Machine-learning estimates, not calculations

Calculations on a pair made of a Zr monovacancy and F at an interstitial site (V_{Zr}–F_{i}) in monoclinic ordered Hf0.5Zr0.5O2 (Pc) (alloy with ordered site occupancy) with surrogate DFT-HSE06 yield a binding energy (V_{Zr}^2- + F_{i}^- ⇌ (V_{Zr}–F_{i})^3-, > 0 is attractive) of 1.53 eV.
Calculations on a pair made of a substitutional C impurity at the Ga site and Li at an interstitial site (C_{Ga}–Li_{i}) in hexagonal GaN with ML-estimated DFT-HSE06 yield a binding energy (C_{Ga}^+ + Li_{i}^+ ⇌ (C_{Ga}–Li_{i})^2+, > 0 is attractive) of 0.32 eV.
With ML-DFT-HSE06, we obtain for a pair made of F at an interstitial site and H at an interstitial site (F_{i}–H_{i}) in cubic diamond (C) (remark: shallow levels aren't counted) a charge-state transition level (0/-) referenced to the VBM of 3.65 eV.
Calculations on Mg on Hf's site next to interstitial Fe in monoclinic HfO2 (P21/c) with ML-predicted DFT-HSE06 (remark: shallow levels aren't counted) yield a charge-state transition level (+/0) referenced to the VBM of 2.5 eV.
Calculations on a pair made of a substitutional As impurity at the O site and a substitutional Ti impurity at the Ga site (As_{O}–Ti_{Ga}) in monoclinic Ga2O3 with ML-DFT-HSE06 (remark: shallow levels aren't counted) yield a charge-state transition level (4+/2+) referenced to the VBM of 1.36 eV.
With surrogate DFT-r2SCAN, we obtain for Se migration by the vacancy mechanism in TaN (P-6m2) (WC-type, on Ta's site, paired with a vacancy of Ta) a migration barrier of 3.82 eV.
With surrogate DFT-HSE06, we obtain for Ca on In's site next to Ti on In's site in zinc-blende InP (F-43m) a binding energy (neutral defects, > 0 is attractive) of 1.41 eV.
With estimated DFT-HSE06, we obtain for Ga on Si's site next to La on Si's site in diamond cubic Si (Fd-3m) (remark: shallow levels aren't counted) a charge-state transition level (0/-) referenced to the VBM of 1.07 eV.
Calculations on a pair made of a substitutional Na impurity at the Mo site and H at an interstitial site (Na_{Mo}–H_{i}) in molybdenite (MoS2) (P63/mmc) with ML-predicted DFT-HSE06 (remark: shallow levels aren't counted) yield a charge-state transition level (-/2-) referenced to the VBM of 0.63 eV.
With estimated DFT-r2SCAN, we obtain for K migration by the vacancy mechanism in Mo (Im-3m) (bcc, on Mo's site, paired with a vacancy of Mo) a migration barrier of 1.84 eV.
With ML-predicted DFT-r2SCAN, we obtain for H diffusing interstitially in cubic In2O3 (Ia-3) (bixbyite, -1 charge state) a migration barrier of 1.46 eV.
With ML-estimated DFT-HSE06, we obtain for Ag migration by the interstitial mechanism in Al2O3 (C2/m) (θ-phase, charge +2) a migration barrier of 0.48 eV.
With surrogate DFT-r2SCAN, we obtain for Pt diffusing interstitially in rhombohedral LiO3Ta (R3c) (rhombohedral, +2 charge state) a migration barrier of 2.07 eV.
With estimated DFT-HSE06, we obtain for interstitial Fe next to interstitial Ge in zinc-blende SiGe (F-43m) (an ordered alloy) a binding energy (Fe_{i}^+ + Ge_{i}^0 ⇌ (Fe_{i}–Ge_{i})^+, > 0 is attractive) of 0.67 eV.
With surrogate DFT-HSE06, we obtain for a pair made of a substitutional La impurity at the Zr site and Fe at an interstitial site (La_{Zr}–Fe_{i}) in baddeleyite (O2Zr) (remark: shallow levels aren't counted) a charge-state transition level (0/-) referenced to the VBM of 3.9 eV.
Calculations on In migration by the interstitial mechanism in SnO (P4/nmm) (tetragonal, charge +3) with estimated DFT-r2SCAN yield a migration barrier of 0.81 eV.
With ML-estimated DFT-HSE06, we obtain for a pair made of a substitutional S impurity at the O site and a substitutional Sn impurity at the Zn site (S_{O}–Sn_{Zn}) in wurtzite OZn (remark: shallow levels aren't counted) a charge-state transition level (+/0) under the CBM of 0.07 eV.
Calculations on Pt diffusing interstitially in cubic O3Sc2 (Ia-3) (bixbyite, neutral) with estimated DFT-r2SCAN yield a migration barrier of 1.5 eV.
Calculations on migration of the Br_{O}–V_{O} pair in trigonal La2O3 (P-3m1) (hexagonal, -1 charge state) with ML-estimated DFT-r2SCAN yield a migration barrier of 2.74 eV.
Calculations on a pair made of a substitutional Si impurity at the Te site and Cr at an interstitial site (Si_{Te}–Cr_{i}) in cubic TeZn with ML-DFT-HSE06 (remark: shallow levels aren't counted) yield a charge-state transition level (-/2-) referenced to the VBM of 1.71 eV.
With surrogate DFT-HSE06, we obtain for a pair made of an O monovacancy and F at an interstitial site (V_{O}–F_{i}) in cubic Cu2O (Pn-3m) a binding energy (V_{O}^0 + F_{i}^- ⇌ (V_{O}–F_{i})^-, > 0 is attractive) of 0.61 eV.
Calculations on a pair made of a substitutional Al impurity at the Ga site and a Ga antisite on the As site (Al_{Ga}–Ga_{As}) in zinc blende AsGa with estimated DFT-HSE06 yield a binding energy (Al_{Ga}^0 + Ga_{As}^0 ⇌ (Al_{Ga}–Ga_{As})^0, > 0 is attractive) of 0.23 eV.
With ML-DFT-HSE06, we obtain for a pair made of a substitutional Lu impurity at the Si site and a substitutional P impurity at the Si site (Lu_{Si}–P_{Si}) in β-N4Si3 a binding energy (Lu_{Si}^- + P_{Si}^+ ⇌ (Lu_{Si}–P_{Si})^0, > 0 is attractive) of 0.95 eV.
With surrogate DFT-HSE06, we obtain for Sb on C's site next to interstitial F in 4H-SiC (P63mc) (remark: shallow levels aren't counted) a charge-state transition level (2+/+) referenced to the VBM of 0.52 eV.